Within ML-HSE06, the (0001) surface of Sr2CeNb2N6 in P-3 (from the bulk band edges) is found to have an E_vac − E_VBM of 3.57 eV.